Estimated by a model fitted to DFT

Be on In's site next to a vacancy of In in bixbyite In2O3 in Ia-3 was studied in ML-HSE06 (remark: shallow levels aren't counted), where its (+2/+1) CTL above the VBM equals 0.58 eV. Within ML-predicted HSE06, a carbon substitutional on arsenic complexed with a sodium substitutional on aluminum in zinc-blende aluminum arsenide in F-43m, No. 216 (remark: shallow levels aren't counted) is found to have a (0/−1) CTL above the VBM of 0.14 eV. An arsenic substitutional on oxygen complexed with a titanium substitutional on magnesium in B1 magnesium oxide was studied in ML-HSE06 (remark: shallow levels aren't counted), where its (+4/+3) CTL above the VBM equals 0.47 eV. A fluorine antisite on the calcium site complexed with a manganese substitutional on calcium in fluorite calcium fluoride was studied in ML-estimated HSE06 (remark: shallow levels aren't counted), where its (−3/−4) CTL above the VBM equals 7.53 eV. An antimony substitutional on carbon complexed with a titanium substitutional on silicon in 4H-silicon carbide was studied in surrogate HSE06 (remark: shallow levels aren't counted), where its (+2/+1) CTL above the VBM equals 0.17 eV. A boron substitutional on hafnium complexed with a carbon substitutional on hafnium in monoclinic hafnium oxide was studied in surrogate HSE06 (remark: shallow levels aren't counted), where its (+2/+1) CTL above the VBM equals 0.65 eV. Within ML-HSE06, a carbon substitutional on oxygen complexed with iron at an interstitial site in sapphire (alumina) (remark: shallow levels aren't counted) is found to have a (+4/+2) CTL above the VBM of 1.92 eV. Within ML-predicted HSE06, a chlorine substitutional on tellurium complexed with a scandium substitutional on zinc in cubic zinc telluride (remark: shallow levels aren't counted) is found to have a (0/−1) CTL above the VBM of 2.23 eV. A magnesium substitutional on aluminum complexed with interstitial nitrogen in wurtzite aluminum nitride was studied in surrogate HSE06 (remark: shallow levels aren't counted), where its (−2/−4) CTL above the VBM equals 5.42 eV. A bromine substitutional on nitrogen complexed with a germanium substitutional on gallium in hexagonal gallium nitride was studied in ML-estimated HSE06 (remark: shallow levels aren't counted), where its (+3/+1) CTL above the VBM equals 2.12 eV. Within ML-estimated HSE06, Re on Zn's site next to Ta on Zn's site in wurtzite ZnO in P63mc (remark: shallow levels aren't counted) is found to have a (+6/+5) CTL above the VBM of 0.34 eV. Within estimated HSE06, Li on C's site next to interstitial Cr in C in Fd-3m (remark: shallow levels aren't counted) is found to have a (+2/+1) CTL above the VBM of 0.06 eV. Within ML-estimated HSE06, a substitutional phosphorus impurity complexed with vanadium at an interstitial site in silicon-I (remark: shallow levels aren't counted) is found to have a (+1/0) CTL above the VBM of 0.82 eV. Within estimated HSE06, a carbon substitutional on oxygen complexed with a tin substitutional on scandium in C-type scandium oxide (remark: shallow levels aren't counted) is found to have a (+5/+3) CTL above the VBM of 2.27 eV. A phosphorus substitutional on oxygen complexed with fluorine at an interstitial site in monoclinic gallium oxide was studied in ML-estimated HSE06 (remark: shallow levels aren't counted), where its (+5/+4) CTL above the VBM equals 0.77 eV. Within ML-estimated HSE06, hydrogen at an interstitial site complexed with sodium at an interstitial site in alpha-quartz silica (remark: shallow levels aren't counted) is found to have a (+2/0) CTL above the VBM of 3.68 eV. Within surrogate HSE06, Al on Ge's site next to Mg on Ge's site in α-quartz GeO2 in P3121 (remark: shallow levels aren't counted) is found to have a (−2/−3) CTL above the VBM of 4.3 eV. A fluorine substitutional on oxygen complexed with beryllium at an interstitial site in m-zirconia was studied in estimated HSE06 (remark: shallow levels aren't counted), where its (+3/+1) CTL above the VBM equals 4.03 eV. Within ML-estimated HSE06, an iron substitutional on titanium complexed with a niobium substitutional on titanium in anatase titanium dioxide in I4_1/amd, No. 141 (remark: shallow levels aren't counted) is found to have a (+2/+1) CTL above the VBM of 1.01 eV. Within ML-estimated HSE06, Ti on La's site next to interstitial Mn in hexagonal La2O3 in P-3m1 (remark: shallow levels aren't counted) is found to have a (+5/+4) CTL above the VBM of 1.28 eV. Within surrogate HSE06, a lithium substitutional on beryllium complexed with a zinc substitutional on beryllium in α-beryllium oxide (remark: shallow levels aren't counted) is found to have a (0/−1) CTL above the VBM of 2.13 eV. Within ML-estimated HSE06, P on N's site next to interstitial Be in β-Si3N4 in P63/m (remark: shallow levels aren't counted) is found to have a (+2/0) CTL above the VBM of 3.14 eV. Interstitial Cu next to interstitial N in Si2N2O in Cmc21 was studied in ML-HSE06 (remark: shallow levels aren't counted), where its (−2/−4) CTL above the VBM equals 6.45 eV. A cadmium substitutional on gallium complexed with a gallium antisite on the arsenic site in zinc-blende gallium arsenide in F-43m, No. 216 was studied in surrogate HSE06 (remark: shallow levels aren't counted), where its (−1/−2) CTL above the VBM equals 1.18 eV.